Wherever a method is named below, the value is a machine-learned estimate of what it would give, not a calculation or measurement. Some random noise has been added.

For O substituting for Si as a nearest neighbour of one Ca atom in place of a host Ge atom in SiGe, ordered as zinc blende (the real alloy is random), we find the ML-predicted HSE06 pair binding energy (neutral charge states, negative if unbound) to be 3.8 eV.
Checked the ML-predicted HSE06 incremental binding energy (separate cluster and interstitial minus the combined complex, all neutral) for F at an interstitial site held at the Se3V complex in Ge (Fd-3m) and got 2.12 eV.
ML-predicted HSE06 | the Ge monovacancy adjacent to F on the Ge sublattice in SiGe (F-43m) | neutral-pair binding energy | 2.2 eV
For a single Cl interstitial paired with an extra W atom between lattice sites at nearest-neighbour distance in Ge (Fd-3m) (remark: all defects neutral), the defect-defect binding energy at the ML-predicted HSE06 level of theory is 0.6 eV.
